Machine-learning estimates for possibly hypothetical materials (not first-principles results).

| compound | symmetry | case | theory | remark | result |
|---|---|---|---|---|---|
| Hg₀.₁₂₅Zn₀.₄₃₇₅Cd₀.₄₃₇₅S₀.₄₃₇₅Te₀.₅₆₂₅/MgS₁₋ₓTeₓ (x = 0.0625) interface, (001) orientation, at the in-plane lattice constant of InP | - | - | ML-HSE06 + spin-orbit coupling | this method failed a lab check | ΔE_c (MgS₀.₉₃₇₅Te₀.₀₆₂₅ relative to Hg₀.₁₂₅Zn₀.₄₃₇₅Cd₀.₄₃₇₅S₀.₄₃₇₅Te₀.₅₆₂₅) 0.98 eV |
| Pd-In-Sn compound PdInSn | Fmmm, no. 69 | - | ML-r2SCAN meta-GGA | - | resistivity ρ at 300 K 15.7 uOhm cm |
| OsO₂/AlGaN₂(0001̄) contact | - | - | ML-r2SCAN with HSE06 band edges | this method failed a lab check | electron injection barrier 2.86 eV |
| Ti2Cr2AgRu2Pt | I4mm | - | ML-r2SCAN meta-GGA | - | predicted band gap 0.00 eV |
| amorphous silicon barium oxynitride (Ba/(Si+Ba) = 0.38, N/(N+O) = 0.5) | - | - | ML-r2SCAN meta-GGA | a learned potential made the glass | static dielectric constant 11.6 |
| vanadium cadmium tin oxide V₃Cd₂Sn₃O₁₄ | Cm, no. 8 | - | ML-r2SCAN+U | without LO-TO splitting | top zone-centre optical mode 819 cm-1 |
| K₂LuWO₄(PO₄) | Ibca, no. 73 | - | ML-r2SCAN meta-GGA | - | CBM effective mass 3.9 m0 |
| amorphous N58Y28Pd14 oxynitride with 20% N | - | - | ML-r2SCAN+rVV10 | a learned potential made the glass | formation energy per atom (E_form) -1.69 eV/atom |
| NaMgSCl | Pnma, no. 62 | - | ML-r2SCAN+rVV10 | - | predicted band gap 4.02 eV |
| amorphous Ti₀.₆₉Ba₀.₃₁O₁.₆₉ | - | - | ML-r2SCAN+rVV10 | a learned potential made the glass | mass density ρ_m 4.45 g/cm3 |
| amorphous Ti66As34 oxide | - | - | ML-r2SCAN with HSE06's shift | a learned potential made the glass; this method failed a lab check | predicted Tauc-plot optical bandgap 4.14 eV |
| tin selenide SnSe | Pnma, no. 62 | neutral vacant Se site, at the Se-rich extreme | ML-r2SCAN+rVV10 | - | defect formation enthalpy ΔH_f 2.41 eV |
| LiAsSe₂ | P2₁/c, no. 14 | neutral vacant Se site, at the Se-rich extreme | ML-r2SCAN+rVV10 | - | defect formation enthalpy ΔH_f 1.08 eV |
| ReTiRu₂Be₁₈Zn₄ | I4/mcm, no. 140 | - | ML-GGA-PBEsol | - | bulk modulus 150 GPa |
| Al₂SiO₅ | Pnma, no. 62 | N substitutional on O | ML-HSE06 hybrid DFT | further charges may be stable | (0/-) acceptor level above the valence band 2.96 eV |
| stack with a mixed oxide of sodium (75%) and titanium (25%) between amorphous SiO₂ and amorphous HfO₂ | - | - | ML-r2SCAN meta-GGA | a learned potential made the glass; this method failed a lab check; the HfO2 is largely crystalline | ΔV_T -1.326 V |
| NaEuPS4 | P21/m | interstitial S | ML-r2SCAN with HSE06 band edges | further charges may be stable | (+/0) donor level above the valence band 0.53 eV |
| Ni₀.₆₃Ti₀.₃₄P₀.₀₃ glass | - | - | ML-r2SCAN meta-GGA | a learned potential made the glass | mass density ρ_m 7.24 g/cm3 |
| Sm-Y-Ag-Sn compound SmYAg₂Sn₂ | P3m1, no. 156 | - | ML-r2SCAN meta-GGA | - | modulus of rigidity 44.6 GPa |
| CH₃NiNa₃O₇P₂ | P2₁/m, no. 11 | - | ML-r2SCAN+rVV10 | without LO-TO splitting | top zone-centre optical mode 3545 cm-1 |
| Mg5Au3Zn | P63/mcm | (10-12) surface | ML-r2SCAN meta-GGA | - | E_surf 0.90 J/m² |
| monolayer PtTe2 on In(101) | - | - | ML-r2SCAN+rVV10 | - | unrelaxed work of adhesion 0.57 J/m² |
| Fm-3m NbN(100) on P-43m Cu3TaSe4(110) | - | - | ML-r2SCAN+rVV10 with HSE06 band edges | this method failed a lab check | electron injection barrier 0.79 eV |
| bcc Mo | - | dilute limit of Si doping | ML-r2SCAN meta-GGA | - | enthalpy of solution from the pure element -0.54 eV |